Surrogate-model predictions

Task: estimate the ML-r2SCAN+rVV10 result for P-421c Pd4S(100) on P63/mmc TaS2(0001).
Answer: work of separation 1.6 J/m²

Q: What does ML-r2SCAN+rVV10 give for P4/nmm ZrSiS(001) deposited on Pm3̄n Mo₃Si(111)?
A: The work of separation is 2.01 J/m².

Task: estimate the ML-r2SCAN+rVV10 result for P6₃/mmc AuSn(0001) deposited on R3̄c InF₃(0001) (remark: this method failed a lab check: work of separation).
Answer: work of separation 0.57 J/m²

Task: estimate the ML-r2SCAN+rVV10 result for P-6m2 WC(11-20) on P63/mmc Lu(0001).
Answer: work of separation 4.07 J/m²

Q: What does ML-r2SCAN+rVV10 give for Cmcm ScGe₂(010) deposited on P6₃/mmc MoS₂(0001) (remark: this method failed a lab check: work of separation)?
A: The work of separation is 1.19 J/m².

Q: What does ML-r2SCAN+rVV10 give for Fddd TiSi₂(001) deposited on P6₃/mmc BaAgSb(112̄0) (remark: this method failed a lab check: work of separation)?
A: The work of separation is 1.4 J/m².

Q: What does ML-r2SCAN+rVV10 give for Fm-3m ThN(100) on R-3c Al2O3(11-23) (remark: this method failed a lab check: work of separation)?
A: The work of separation is 2.33 J/m².

Task: estimate the ML-r2SCAN+rVV10 result for P6₃/mmc Cd(0001) deposited on Fm3̄m NiSi₂(111).
Answer: work of separation 1.26 J/m²